# Approximate values from a learned model for real and hypothetical materials

When Ba2Li6IrNi (Fm-3m) is calculated with ML-r2SCAN, the magnetic moment per atom is 0.007 μB per atom. We ran ML-r2SCAN+rVV10 on Fe2Bi3SbSe8 (Pnma) and found that its specific heat at constant volume at 298 K is 0.228 J/g·K.